Learned estimates of DFT results for known or invented materials (not calculations)

With ML-HSE06, we obtain for the (30-1) surface of Be2Ge2SbP3 (C2) (from the bulk band edges) a valence band maximum below the vacuum level of 5.4 eV. With ML-r2SCAN, we obtain for the (100) surface of La2CuRuO6 (P21/c) (from the bulk band edges) a valence band maximum below the vacuum level of 4.2 eV. Calculations on the La2Te6W2N2O25(110) surface (P-1) (from the bulk band edges) with ML-r²SCAN+U+rVV10 yield a valence band maximum below the vacuum level of 7.2 eV. Calculations on the Zn4P6N12S(100) surface (I-43m) (from the bulk band edges) with ML-r2SCAN yield a valence band maximum below the vacuum level of 6.8 eV. Calculations on the Cs2LiAs(411) surface (I-43d) (from the bulk band edges) with ML-r²SCAN+rVV10 yield a valence band maximum below the vacuum level of 1.9 eV. With ML-r2SCAN, we obtain for the (210) surface of Na15In2Fe3S15 (P-1) (from the bulk band edges) a valence band maximum below the vacuum level of 4.6 eV. With ML-HSE06, we obtain for the Cs8Pb7ZnO12(11-20) surface (R3) (from the bulk band edges) a valence band maximum below the vacuum level of 3.4 eV. With ML-HSE06, we obtain for the (100) surface of TiGeO4 (I41/amd) (from the bulk band edges) a valence band maximum below the vacuum level of 8.9 eV. Calculations on the (100) surface of La4N2S3 (Pnnm) (from the bulk band edges) with ML-r2SCAN yield a valence band maximum below the vacuum level of 4.7 eV. With ML-HSE06, we obtain for the K2TiOCl5(011) surface (Pnma) (from the bulk band edges) a valence band maximum below the vacuum level of 7.7 eV. With ML-HSE06, we obtain for the BaAl(BO3)Cl2(10-12) surface (P-62c) (from the bulk band edges) a valence band maximum below the vacuum level of 8.4 eV. With ML-r²SCAN+rVV10, we obtain for the (010) surface of C16H15NO8 (P-1) (from the bulk band edges) a valence band maximum below the vacuum level of 5.7 eV. Calculations on the (10-2) surface of CaVO2(PO4) (P21/c) (from the bulk band edges) with ML-r2SCAN yield a valence band maximum below the vacuum level of 7.9 eV. Calculations on a (110) slab of B2S3 (boron trisulfide) (I2_13) (from the bulk band edges) with ML-HSE06 yield a valence band maximum below the vacuum level of 7.1 eV. Calculations on the Na2AgP(110) surface (Cmcm) (from the bulk band edges) with ML-HSE06 yield a valence band maximum below the vacuum level of 3.2 eV. With ML-r²SCAN+rVV10, we obtain for the La2SnO4(100) surface (P2_1/c) (from the bulk band edges) a valence band maximum below the vacuum level of 4.9 eV.